Surrogate-model predictions

Q: What does ML-estimated r2SCAN+rVV10 give for tetragonal Sn(101) on top of orthorhombic PdSi(011)?
A: The work of separation is 1.6 J m-2.

Q: What does ML-estimated r2SCAN+rVV10 give for F-43m BN(110) on R-3c LaAlO3(11-20)?
A: The work of separation is 2 J m-2.

Task: estimate the ML-estimated r2SCAN+rVV10 result for orthorhombic Nb<sub>2</sub>B<sub>3</sub>(010) on top of cubic BeS(111)A (remark: this method failed a lab check: work of separation).
Answer: work of separation 2.4 J m-2

Q: What does ML-estimated r2SCAN+rVV10 give for cubic NdSe(100) on top of orthorhombic CaCl<sub>2</sub>(010) (remark: this method failed a lab check: work of separation)?
A: The work of separation is 0.6 J m-2.

Q: What does ML-estimated r2SCAN+rVV10 give for trigonal PtSe<sub>2</sub>(0001) on top of rhombohedral Bi<sub>2</sub>GeTe<sub>4</sub>(0001) (remark: this method failed a lab check: work of separation)?
A: The work of separation is 0.3 J m-2.

Task: estimate the ML-estimated r2SCAN+rVV10 result for rhombohedral PdCoO<sub>2</sub>(0001) on top of cubic YPt<sub>3</sub>(100).
Answer: work of separation 4.1 J m-2

Task: estimate the ML-estimated r2SCAN+rVV10 result for hexagonal LaZn<sub>5</sub>(0001) on top of fluorite-type DyH<sub>2</sub>(110).
Answer: work of separation 1.7 J m-2

Task: estimate the ML-estimated r2SCAN+rVV10 result for CuZn(110)/TiB(210) (FeB type) (remark: this method has passed no lab check, and failed one on pairs that react).
Answer: work of separation 3.4 J m-2

Task: estimate the ML-estimated r2SCAN+rVV10 result for orthorhombic YSi(001) on top of hexagonal PtSn(10-10).
Answer: work of separation 2.2 J m-2

Task: estimate the ML-estimated r2SCAN+rVV10 result for orthorhombic HfSi(110) on top of rhombohedral Ti<sub>5</sub>Al<sub>2</sub>C<sub>3</sub>(0001).
Answer: work of separation 3.5 J m-2

Task: estimate the ML-estimated r2SCAN+rVV10 result for cubic KMgF<sub>3</sub>(100) on top of cubic CdF<sub>2</sub>(111).
Answer: work of separation 0.5 J m-2

Task: estimate the ML-estimated r2SCAN+rVV10 result for fcc Au(110) on top of CrB-type TaB(001).
Answer: work of separation 3.3 J m-2

Task: estimate the ML-estimated r2SCAN+rVV10 result for Hf(0001)/Ti-terminated Ti<sub>2</sub>SnC(0001) (211 MAX type) (remark: this method has passed no lab check, and failed one on pairs that react).
Answer: work of separation 4 J m-2

Q: What does ML-estimated r2SCAN+rVV10 give for face-centered cubic Ag(110) on top of hexagonal PrBr<sub>3</sub>(11-20) (remark: this method failed a lab check: work of separation)?
A: The work of separation is 0.4 J m-2.

Q: What does ML-estimated r2SCAN+rVV10 give for hexagonal NbN(10-10) on top of L12 ThRh<sub>3</sub>(111)?
A: The work of separation is 2.9 J m-2.

Q: What does ML-estimated r2SCAN+rVV10 give for the cubic BaS(100)/rhombohedral RbLaS2(0001) interface?
A: The work of separation is 0.2 J m-2.

Task: estimate the ML-estimated r2SCAN+rVV10 result for mullite-type Bi<sub>2</sub>Al<sub>4</sub>O<sub>9</sub>(010) on top of perovskite YScO<sub>3</sub>(001).
Answer: work of separation 0.8 J m-2

Task: estimate the ML-estimated r2SCAN+rVV10 result for P63/mmc Ta2AlC(0001) on Pm-3m SrMg(111).
Answer: work of separation 2.8 J m-2

Task: estimate the ML-estimated r2SCAN+rVV10 result for Pm-3m TiRu(100) on Fdd2 Sr3As4(010) (remark: this method failed a lab check: work of separation).
Answer: work of separation 3 J m-2

Task: estimate the ML-estimated r2SCAN+rVV10 result for tetragonal BaSrTi<sub>2</sub>O<sub>6</sub>(100) [perovskite (110)] on top of cubic NaCl(110).
Answer: work of separation 0.6 J m-2

Q: What does ML-estimated r2SCAN+rVV10 give for trigonal Ti<sub>3</sub>O(10-11) on top of tetragonal Ba<sub>2</sub>SnO<sub>4</sub>(001) (remark: this method failed a lab check: work of separation)?
A: The work of separation is 1.8 J m-2.

Task: estimate the ML-estimated r2SCAN+rVV10 result for trigonal Ag<sub>2</sub>F(01-11) on top of chalcopyrite ZnSnSb<sub>2</sub>(110) (remark: this method failed a lab check: work of separation).
Answer: work of separation 1.2 J m-2

Q: What does ML-estimated r2SCAN+rVV10 give for orthorhombic SrSn(111) on top of orthorhombic SrGd<sub>2</sub>O<sub>4</sub>(100) (remark: this method failed a lab check: work of separation)?
A: The work of separation is 0.8 J m-2.

Q: What does ML-estimated r2SCAN+rVV10 give for P6/mmm NbB2(10-11) on R-3m KLaS2(0001) (remark: this method failed a lab check: work of separation)?
A: The work of separation is 0.4 J m-2.